At the ML-r²SCAN level, Li₂CdSiO₄ [I4̄] shows a hole effective mass in the ab plane of 3.03 m₀.

According to ML-r2SCAN+rVV10, Sn₂Si₂Te₅ [P4₂/nmc] has a hole effective mass in the ab plane of 0.33 m₀.

According to ML-r²SCAN, MnNiCO6 [P-31c] has a hole effective mass in the ab plane of 4.5 m₀.

At the ML-r2SCAN+rVV10 level, Cs₂OsH₅I [I4mm] shows a hole effective mass in the ab plane of 7.4 m₀.

According to ML-r2SCAN+rVV10, UPN₂O₇F₅ [P3̄m1] has a hole effective mass in the ab plane of 13.2 m₀.

At the ML-r²SCAN level, La3Zn2Pa3O14 [R-3m] shows a hole effective mass in the ab plane of 1.76 m₀.

According to ML-r2SCAN+rVV10, Zn₅Te₃S₂ [P4₂/mnm] has a hole effective mass in the ab plane of 0.44 m₀.

At the ML-r2SCAN+rVV10 level, CsAg2YCl6 [R3] shows a hole effective mass in the ab plane of 2.14 m₀.

At the ML-r2SCAN+rVV10 level, ErH₂Br [R3̄m] shows a hole effective mass in the ab plane of 0.140 m₀.

According to ML-r²SCAN, BaBi₂Al₄O₁₂ [I4/m] has a hole effective mass in the ab plane of 3.2 m₀.

At the ML-r2SCAN+rVV10 level, CsBiSnBr6 [P312] shows a hole effective mass in the ab plane of 10.7 m₀.

According to ML-r2SCAN+rVV10, CdIn₄Sb₄S [R3m] has a hole effective mass in the ab plane of 0.237 m₀.